| compound | space group | system | theory | heat capacity at constant volume (C_v) [MJ/(m³ K)] |
|---|---|---|---|---|
| orthorhombic SnYCuSe₂S | Cmcm | at 300 K | ML-DFT (r2SCAN) | 1.7 |
| orthorhombic potassium gadolinium copper sulfide KGd₂CuS₄ | Cmcm | at 300 K | ML-r2SCAN+rVV10 | 1.7 |
| Sr3ZnTa2O9 | P-3m1 | at 300 K | ML-DFT (r2SCAN) | 2.6 |
| orthorhombic CdSbO₂Cl | Pnma | at 300 K | ML-DFT (r2SCAN) | 2.0 |
| orthorhombic mercury zinc sulfide Hg₂ZnS₃ | Pnma | at 300 K | ML-DFT (r2SCAN) | 1.6 |
| Rb2Mg2FeH8 | Pbam | at 300 K | ML-DFT (r2SCAN) | 1.7 |
| CaCu3Fe2Ta2O12 | Pn-3 | at 300 K | ML-DFT (r2SCAN) | 3.0 |
| MnPt3O8 | Cm | at 300 K | ML-r2SCAN+U | 2.6 |
| tetragonal silver gallium selenide AgGaSe₂ | I4̄2d | at 300 K | ML-r2SCAN+rVV10 | 1.6 |
| tetragonal magnesium hafnium iron antimonide MgHfFe₂Sb₂ | I4̄2d | at 300 K | ML-DFT (r2SCAN) | 2.1 |
| rhombohedral magnesium palladium oxide MgPdO₃ | R3̄ | at 300 K | ML-DFT (r2SCAN) | 2.9 |
| orthorhombic holmium hafnium telluride Ho₂HfTe₅ | Pnma | at 300 K | ML-DFT (r2SCAN) | 1.4 |
| triclinic KHfO(AsO₄) | P1̄ | at 300 K | ML-DFT (r2SCAN) | 2.2 |
| monoclinic lithium magnesium uranium sulfide Li₂MgUS₄ | P2/m | at 300 K | ML-DFT (r2SCAN) | 2.0 |
| tetragonal magnesium nickel manganese oxide Mg₆NiMnO₈ | P4/mmm | at 300 K | ML-r2SCAN+U | 3.3 |
| tetragonal calcium tin sulfide Ca₃SnS₄ | P4/mmm | at 300 K | ML-r2SCAN+rVV10 | 1.7 |
| orthorhombic InOF | Pmmn | at 300 K | ML-r2SCAN+rVV10 | 2.6 |
| BaMgO2 | P4/mmm | at 300 K | ML-DFT (r2SCAN) | 2.3 |
| monoclinic thallium tungsten oxide Tl₂W₃O₁₂ | C2/c | at 300 K | ML-r2SCAN+U | 2.3 |
| orthorhombic Ba₄Li₂AlSnF₂₀ | Cmcm | at 300 K | ML-DFT (r2SCAN) | 2.5 |
| monoclinic iron titanium oxide FeTiO₄ | C2/m | at 300 K | ML-r2SCAN+U | 2.7 |
| monoclinic Li₄Ca₃Mg₂Sb₂O₁₂ | C2/c | at 300 K | ML-DFT (r2SCAN) | 2.9 |
| cubic barium zinc chromium oxide Ba₂ZnCrO₆ | Fm3̄m | at 300 K | ML-DFT (r2SCAN) | 2.8 |
| orthorhombic lithium terbium oxide LiTbO₂ | Pnma | at 300 K | ML-DFT (r2SCAN) | 2.7 |